Learned estimates of DFT results.

With ML-r2SCAN, we obtain for Ba1 Cr3 Se3 in P6₃/m (remark: without LO-TO splitting) a highest-frequency Γ mode without LO–TO splitting of 274 cm-1.
Calculations on the O6 Os2 Pd1 (112) surface in Immm with ML-r2SCAN+rVV10 yield an E_surf of 1.6 J m-2.
Calculations on the interface of GaSb₀.₅₆₂₅As₀.₄₃₇₅ with In₀.₈₁₂₅Al₀.₁₈₇₅As₀.₂₅P₀.₇₅ on a (001) AlAs₀.₅₆₂₅Sb₀.₄₃₇₅ substrate with ML-HSE06 + spin-orbit coupling (remark: this method failed a lab check) yield a hole barrier from the first layer into the second layer of 0.8 eV.
Calculations on the Ca2 Se4 Ti1 (100) surface in Pbca with ML-r2SCAN yield an E_vac − E_VBM of 5.6 eV.